Surrogate-model predictions

{"compound": "Pnma GaO2H(100) grown on I-42d AgInSe2(110)", "method": "ML-r²SCAN+rVV10", "ideal work of separation [J/m²]": 0.5}